## HfSe2 (hafnium diselenide) (C2), neutral Hf-site vacancy (V_Hf)
ML-r2SCAN+rVV10 results
ΔM_tot per vacancy: -0.002 μB

## LiNd2Pt2 (Immm), neutral Pt-site vacancy (V_Pt)
ML-r2SCAN results
remark: 4f moments left out
ΔM_tot per vacancy: -0.001 μB

## Ag3NbTe4 (P41), neutral Te-site vacancy (V_Te)
ML-r2SCAN+rVV10 results
ΔM_tot per vacancy: -0.004 μB

## Ra3AlO5 (I4/mcm), neutral O-site vacancy (V_O)
ML-r2SCAN results
ΔM_tot per vacancy: -0.189 μB

## Sc3SbSe2 (Immm), neutral Sc vacancy
ML-r2SCAN+rVV10 results
ΔM_tot per vacancy: 0.001 μB

## Nowotny phase Nb5Si3N, neutral N-site vacancy (V_N)
ML-r2SCAN results
ΔM_tot per vacancy: 0.000 μB

## Nb2Mo2O11 (C2/c), neutral O-site vacancy (V_O)
ML-r2SCAN results
ΔM_tot per vacancy: 0.044 μB

## Zn3Al2S6 (R3), neutral S-site vacancy (V_S)
ML-r2SCAN results
ΔM_tot per vacancy: -0.004 μB

## NiV7N8 (P4/mmm), neutral N-site vacancy (v_N)
ML-r2SCAN results
ΔM_tot per vacancy: 0.023 μB

## ThTi6Se6S2 (R-3), neutral Se-site vacancy (V_Se)
ML-r2SCAN+rVV10 results
ΔM_tot per vacancy: 0.011 μB

## Gd5Zr10Sn3O7 (Immm), neutral O vacancy
ML-r2SCAN results
ΔM_tot per vacancy: 0.008 μB

## NaInC2O6 (C2/c), neutral O-site vacancy (V_O)
ML-r2SCAN results
ΔM_tot per vacancy: 0.005 μB

## Pt4ON3 (Pm-3m), neutral Pt-site vacancy (V_Pt)
ML-r2SCAN results
ΔM_tot per vacancy: 0.001 μB

## Y2Fe2GaSi3 (P21/m), neutral Y-site vacancy (V_Y)
ML-r2SCAN results
ΔM_tot per vacancy: 0.023 μB

## AlInSnTeWO9 (P321), neutral O vacancy
ML-r2SCAN results
ΔM_tot per vacancy: 0.000 μB

## NaNO2 (C2/c), neutral O vacancy
ML-r2SCAN results
ΔM_tot per vacancy: 0.000 μB

## RaBe2O3 (Immm), neutral O vacancy
ML-r2SCAN results
ΔM_tot per vacancy: 0.000 μB

## LiEuC (P42/mmc), neutral C-site vacancy (V_C)
ML-r2SCAN results
ΔM_tot per vacancy: 1.425 μB

## Sc4Ti15MoN20 (P4/m), neutral N-site vacancy (V_N)
ML-r2SCAN results
ΔM_tot per vacancy: 0.003 μB

## Cu5Nb3O12 (R3), neutral O-site vacancy (V_O)
ML-r2SCAN results
ΔM_tot per vacancy: -0.105 μB

## SbBi2Cu2O4S2 (I4/mmm), neutral S-site vacancy (V_S)
ML-r2SCAN+rVV10 results
ΔM_tot per vacancy: -0.002 μB

## TaTiTe2 (R-3m), neutral Te vacancy
ML-r2SCAN results
ΔM_tot per vacancy: 0.009 μB

## ZnTeSe2 (Pnma), neutral Zn-site vacancy (V_Zn)
ML-r2SCAN+rVV10 results
ΔM_tot per vacancy: -0.001 μB

## Li3PO4 (lithium phosphate) (P63), neutral O-site vacancy (V_O)
ML-r2SCAN+rVV10 results
ΔM_tot per vacancy: -0.002 μB

## Ca2WN3 (C2/m), neutral N-site vacancy (V_N)
ML-r2SCAN results
ΔM_tot per vacancy: 0.117 μB

## YZrGeSb (R3), neutral Sb-site vacancy (V_Sb)
ML-r2SCAN+rVV10 results
ΔM_tot per vacancy: 0.005 μB

## CoGeSeO6 (P42nm), neutral O vacancy
ML-r2SCAN+U results
ΔM_tot per vacancy: 0.006 μB

## K2Ag2TiTe4 (C222), neutral Ag-site vacancy (V_Ag)
ML-r2SCAN+rVV10 results
ΔM_tot per vacancy: 0.000 μB

## K2BiCuSe4 (I-42m), neutral K-site vacancy (V_K)
ML-r2SCAN+rVV10 results
ΔM_tot per vacancy: 0.002 μB

## Sr3Al2Si3O12 (Ia-3d), neutral O-site vacancy (V_O)
ML-r2SCAN results
ΔM_tot per vacancy: 0.003 μB

## Sr4ZrIr2TaO12 (R-3), neutral O vacancy
ML-r2SCAN results
ΔM_tot per vacancy: 0.007 μB

## In2C (P42/mnm), neutral C-site vacancy (V_C)
ML-r2SCAN results
ΔM_tot per vacancy: 0.000 μB